Surrogate-model predictions

1. wurtzite AlN (space group P6_3mc), Sc on the Al site complexed with I on the N site: estimated HSE06 hybrid DFT binding energy (positive if they attract) (I_N(+2) + Sc_Al(0) → I_N–Sc_Al(+2)) 0.24 eV
2. diamond cubic Si (space group Fd-3m), Bi on Si's site next to interstitial Mn: ML-HSE06 hybrid DFT binding energy (positive if they attract) (Bi_Si(+1) + Mn_i(+1) → Bi_Si–Mn_i(+2)) -0.16 eV
3. antiferrodistortive SrTiO3, Fe on the Sr site complexed with Ca on the Ti site: ML-estimated HSE06 hybrid DFT binding energy (positive if they attract) (between neutral defects) 1.08 eV
4. HfO2 (space group Pca21), In on Hf's site next to Zr on Hf's site: ML-predicted HSE06 hybrid DFT binding energy (positive if they attract) (In_Hf(0) + Zr_Hf(0) → In_Hf–Zr_Hf(0)) -0.01 eV
5. indium gallium zinc oxide (InGaZnO4) (space group P2/m), missing In atom complexed with Be on the In site, compositionally ordered alloy: surrogate HSE06 hybrid DFT binding energy (positive if they attract) (between neutral defects) 1.04 eV
6. CuAu-I ordered In0.5Ga0.5As (space group P-4m2), Na on the Ga site complexed with Ge on the Ga site, compositionally ordered alloy: ML-HSE06 hybrid DFT binding energy (positive if they attract) (Ge_Ga(+1) + Na_Ga(-1) → Ge_Ga–Na_Ga(0)) 0.41 eV
7. 2H-MoS2, H at an interstitial site complexed with Cl at an interstitial site: surrogate HSE06 hybrid DFT binding energy (positive if they attract) (Cl_i(0) + H_i(0) → Cl_i–H_i(0)) 1.25 eV
8. baddeleyite (ZrO2), H at an interstitial site complexed with C at an interstitial site: estimated HSE06 hybrid DFT binding energy (positive if they attract) (C_i(0) + H_i(+1) → C_i–H_i(+1)) 0.84 eV
9. wurtzite BeO (space group P63mc), Br on O's site next to Ti on Be's site: estimated HSE06 hybrid DFT binding energy (positive if they attract) (Br_O(+1) + Ti_Be(0) → Br_O–Ti_Be(+1)) 0.7 eV
10. 4H-SiC (space group P63mc), Be on C's site next to In on C's site: ML-predicted HSE06 hybrid DFT binding energy (positive if they attract) (Fermi level at mid-gap) 1.31 eV
11. alpha-quartz SiO2 (space group P3_221), O self-interstitial complexed with Be on the Si site: estimated HSE06 hybrid DFT binding energy (positive if they attract) (Be_Si(0) + O_i(+1) → Be_Si–O_i(+1)) 2.81 eV
12. B1 N1 (space group F-43m), Sn on the B site complexed with K on the B site: surrogate HSE06 hybrid DFT binding energy (positive if they attract) (between neutral defects) 4.73 eV
13. zinc-blende GaP (space group F-43m), N at an interstitial site complexed with Zn on the Ga site: ML-predicted HSE06 hybrid DFT binding energy (positive if they attract) (Zn_Ga(-1) + N_i(-1) → Zn_Ga–N_i(-2)) -0.37 eV
14. beta-Si3N4, Zn on the Si site complexed with Zn on the Si site: estimated HSE06 hybrid DFT binding energy (positive if they attract) (Fermi level at the valence band's top) 0.76 eV
15. diamond-cubic Ge (space group Fd-3m), Na at an interstitial site complexed with a N substitutional: ML-HSE06 hybrid DFT binding energy (positive if they attract) (N_Ge(-1) + Na_i(+1) → N_Ge–Na_i(0)) 0.91 eV
16. wurtzite GaN, vanadium at an interstitial site complexed with H at an interstitial site: estimated HSE06 hybrid DFT binding energy (positive if they attract) (Fermi level at the conduction band's bottom) 1.33 eV
17. 2H-WSe2, Cu at an interstitial site complexed with Co at an interstitial site: ML-HSE06 hybrid DFT binding energy (positive if they attract) (Co_i(+1) + Cu_i(0) → Co_i–Cu_i(+1)) 0.15 eV
18. theta-Al2O3, Cr at an interstitial site complexed with Ga on the Al site: ML-HSE06 hybrid DFT binding energy (positive if they attract) (Ga_Al(0) + Cr_i(+2) → Ga_Al–Cr_i(+2)) 0.02 eV
19. B4 ZnO, Fe at an interstitial site complexed with Sr on the Zn site: ML-predicted HSE06 hybrid DFT binding energy (positive if they attract) (Sr_Zn(0) + Fe_i(+1) → Sr_Zn–Fe_i(+1)) 0.07 eV
20. ceria (CeO2) (space group Fm-3m), Ca on Ce's site next to Sc on Ce's site: surrogate HSE06 hybrid DFT binding energy (positive if they attract) (Ca_Ce(-2) + Sc_Ce(-1) → Ca_Ce–Sc_Ce(-3)) 0.03 eV
21. sinoite (Si2N2O), Sb on the Si site complexed with B on the Si site: ML-HSE06 hybrid DFT binding energy (positive if they attract) (Fermi level at the valence band's top) 0.17 eV
22. ordered Hf0.5Zr0.5O2 (space group Pc), Ge on the Hf site complexed with F on the O site, compositionally ordered alloy: ML-estimated HSE06 hybrid DFT binding energy (positive if they attract) (F_O(+1) + Ge_Hf(0) → F_O–Ge_Hf(+1)) 0.3 eV
23. cubic BAs, Ta on the B site complexed with Ag on the B site: surrogate HSE06 hybrid DFT binding energy (positive if they attract) (Ag_B(-2) + Ta_B(+1) → Ag_B–Ta_B(-1)) 0.97 eV
24. ZB GaAs, Cr at an interstitial site complexed with Be at an interstitial site: ML-estimated HSE06 hybrid DFT binding energy (positive if they attract) (Fermi level at the valence band's top) -0.49 eV
25. cubic InP (space group F-43m), N on the P site complexed with Li on the In site: surrogate HSE06 hybrid DFT binding energy (positive if they attract) (Fermi level at mid-gap) 0.32 eV
26. hexagonal La2O3 (space group P-3m1), Sn on La's site next to Sr on La's site: ML-predicted HSE06 hybrid DFT binding energy (positive if they attract) (between neutral defects) 3.98 eV
27. zinc-blende Si0.5Ge0.5 (space group F-43m), Bi on the Si site complexed with B on the Ge site, compositionally ordered alloy: ML-estimated HSE06 hybrid DFT binding energy (positive if they attract) (B_Ge(-1) + Bi_Si(+1) → B_Ge–Bi_Si(0)) 0.59 eV
28. fluorite CaF2, missing Ca atom complexed with Si on the F site: ML-predicted HSE06 hybrid DFT binding energy (positive if they attract) (Si_F(+3) + v_Ca(-2) → Si_F–v_Ca(+1)) 4.6 eV
29. anatase (TiO2), Y on the Ti site complexed with Al on the Ti site: ML-HSE06 hybrid DFT binding energy (positive if they attract) (Al_Ti(-1) + Y_Ti(+1) → Al_Ti–Y_Ti(0)) 0.7 eV
30. cassiterite (SnO2), Si on the Sn site complexed with Ca on the Sn site: estimated HSE06 hybrid DFT binding energy (positive if they attract) (Ca_Sn(-2) + Si_Sn(0) → Ca_Sn–Si_Sn(-2)) 0.41 eV
31. cubic diamond (C), Cl at an interstitial site complexed with a S substitutional: ML-predicted HSE06 hybrid DFT binding energy (positive if they attract) (between neutral defects) 2.31 eV
32. cuprite (Cu2O), H at an interstitial site complexed with Ba on the Cu site: estimated HSE06 hybrid DFT binding energy (positive if they attract) (between neutral defects) 1.36 eV